Machine-learning estimates, not calculations

Al3Sc(111) on CaO(110) (rock salt structure) was studied in ML-r2SCAN+rVV10 (remark: this method failed a lab check: a work of adhesion's change between two substrates), where its work of separation (WoS) equals 1.88 J/m².
Within ML-r2SCAN+rVV10, C2/c ZrMo2O8(001) on Pm-3m SrTiO3(100) is found to have a work of interfacial separation of 1.08 J/m².
the tetragonal SnO2(110)/cubic RbCl(110) interface was studied in ML-r2SCAN+rVV10, where its work of interfacial separation equals 0.83 J/m².
P63/mmc Ti2AlN(0001) on Imma BaAg2(011) was studied in ML-r2SCAN+rVV10, where its work of interfacial separation equals 2.23 J/m².
the monoclinic TaAs2(20-1)/TiSi2(001) [Cmcm] interface was studied in ML-r2SCAN+rVV10, where its work of interfacial separation equals 2.49 J/m².
the cubic MgAl2O4(100)/tetragonal XeF2(101) interface was studied in ML-r2SCAN+rVV10, where its work of interfacial separation equals 1.68 J/m².
Within ML-r2SCAN+rVV10, the hexagonal Sc5Si3(0001)/rhombohedral YI3(0001) interface (remark: this method failed a lab check: work of separation) is found to have a work of interfacial separation of 0.84 J/m².
Within ML-r2SCAN+rVV10, the tetragonal ZnGeAs2(101)/cubic SrZrO3(110) interface is found to have a work of interfacial separation of 0.83 J/m².
Within ML-r2SCAN+rVV10, Mg(0001) on B-ended ReB2(0001) (rhenium diboride structure) (remark: this method has passed no lab check, and failed one on pairs that react) is found to have a work of separation (WoS) of 1.97 J/m².
Within ML-r2SCAN+rVV10, the cubic FeNi3(100)/tetragonal PdHg(111) interface is found to have a work of interfacial separation of 3.04 J/m².
the C54 RuAl2(001)/orthorhombic Si2N2O(110) interface was studied in ML-r2SCAN+rVV10, where its work of interfacial separation equals 2.05 J/m².
the cubic LaS(100)/hexagonal CaIn2P2(0001) interface was studied in ML-r2SCAN+rVV10 (remark: this method failed a lab check: work of separation), where its work of interfacial separation equals 1.44 J/m².
Pt(001) on top of baryte-type BaSO4(100) was studied in ML-r2SCAN+rVV10 (remark: this method failed a lab check: a work of adhesion's change between two substrates), where its work of separation (WoS) equals 0.53 J/m².
the tetragonal MnIr(110)/orthorhombic IrSi(011) interface was studied in ML-r2SCAN+rVV10, where its work of interfacial separation equals 3.87 J/m².
Within ML-r2SCAN+rVV10, In(101) on Ta-ended TaN(0001) (ε-TaN structure) (remark: this method has passed no lab check, and failed one on pairs that react) is found to have a work of separation (WoS) of 3.48 J/m².
the tetragonal Ti5Te4(110)/A-Nd2O3(01-11) interface was studied in ML-r2SCAN+rVV10 (remark: this method failed a lab check: work of separation), where its work of interfacial separation equals 1.26 J/m².